compound  symmetry  theory  plasma frequency ωp [eV]
monoclinic Au2SbF8  C2/m  ML-r2SCAN+rVV10  2.00